Surrogate-model predictions

At the surrogate DFT-HSE06 level, the silver–vacancy pair in Si-I shows a binding energy (positive if they attract) (Fermi level at the conduction band's bottom) of 2.84 eV.
At the ML-DFT-HSE06 level, a boron atom occupying a hafnium lattice site next to interstitial fluorine in HfO2 in Pca2_1 shows a binding energy (positive if they attract) (B_Hf(-3) + F_i(-1) → B_Hf–F_i(-4)) of 0.28 eV.